Estimates for ideal, clean interfaces

{"formula": "La(001) on C(0001) (graphite structure)", "xc": "estimated r2SCAN+rVV10", "remark": "this method failed its lab check", "ideal work of separation (W_sep) [J/m^2]": 0.9}
{"formula": "orthorhombic Ge2ON2 (110) grown on rhombohedral BiAlO3 (11-20)", "xc": "estimated r2SCAN+rVV10", "separation work [J/m^2]": 2.1}
{"formula": "I4/mmm TaNi2(110) on I4/mcm Cr5B3(001)", "xc": "estimated r2SCAN+rVV10", "separation work [J/m^2]": 5.4}
{"formula": "AlB2-type YbSi2 (10-11) grown on hexagonal Hf (10-11)", "xc": "estimated r2SCAN+rVV10", "separation work [J/m^2]": 2.9}
{"formula": "rutile RuO2 (101) grown on bcc Mo (110)", "xc": "estimated r2SCAN+rVV10", "separation work [J/m^2]": 4.5}
{"formula": "rhombohedral KLuS2 (10-11) grown on tetragonal MgF2 (100)", "xc": "estimated r2SCAN+rVV10", "separation work [J/m^2]": 0.4}
{"formula": "hexagonal MoSe2 (0001) grown on matlockite-type PbBrF (001)", "xc": "estimated r2SCAN+rVV10", "separation work [J/m^2]": 0.2}
{"formula": "rock-salt ThP (100) grown on antiperovskite Ti3InN (100)", "xc": "estimated r2SCAN+rVV10", "separation work [J/m^2]": 3.1}
{"formula": "fcc Cu (100) grown on rhombohedral NdAlO3 (01-12)", "xc": "estimated r2SCAN+rVV10", "remark": "this method failed a lab check: work of separation", "separation work [J/m^2]": 1.1}
{"formula": "C40 NbGe2 (10-11) grown on hexagonal NbSi2 (10-11)", "xc": "estimated r2SCAN+rVV10", "separation work [J/m^2]": 4.5}
{"formula": "I4/mmm Ba2SnO4(001) on Pnma Sr2Ge(001)", "xc": "estimated r2SCAN+rVV10", "separation work [J/m^2]": 0.8}
{"formula": "F-43m NiMnSb(100) on Pnnm CaCl2(100)", "xc": "estimated r2SCAN+rVV10", "remark": "this method failed a lab check: work of separation", "separation work [J/m^2]": 0.7}